Machine-learning estimates, not calculations

Within ML-estimated r2SCAN+rVV10, Ti3SiC2(0001) covered by Co2AlSi2(0001) is found to have an ideal work of separation of 4.33 J m-2.